Surrogate-model predictions

formula & functional & remark & work of separation [J/m²] \\
\hline
P-3m1 TiTe2(0001) on I41/amd YSi2(001) & ML-predicted r2SCAN+rVV10 & - & 0.4 \\
Ru$_5$Si$_3$ (010)/ruthenium dioxide (100) interface & ML-predicted r2SCAN+rVV10 & - & 3.1 \\
Pb(111) on Si3N4(0001) (β-silicon nitride structure) & ML-predicted r2SCAN+rVV10 & this method failed its lab check & 0.7 \\
rhenium (0001)/cesium zirconium chloride (111) interface & ML-predicted r2SCAN+rVV10 & this method failed a lab check: work of separation & 0.4 \\